Surrogate-model predictions for possibly hypothetical materials (not calculations):

hexagonal AuSn(10-11)/tetragonal NbAs(001) interface by ML-r2SCAN+rVV10 (remark: this method failed a lab check) => work of separation 3.3 J m⁻²
hexagonal WC(10-10)/orthorhombic Ca2Ga2O5(110) interface by ML-r2SCAN+rVV10 (remark: this method failed a lab check) => work of separation 1.1 J m⁻²